Output of a DFT surrogate for possibly hypothetical materials (not calculations).

| crystal | space group | case | functional | remark | result |
|---|---|---|---|---|---|
| amorphous Al37Si36Y27 oxynitride with 21% N | - | - | ML-r2SCAN | a learned potential made the glass | formation energy -2.81 eV/atom |
| CaIn2O4 | Fd-3m | Pm on Ca's site | ML-r2SCAN with HSE06 band edges | further charges may be stable; 4f levels left out | transition level above valence band (+1/0) 3.55 eV |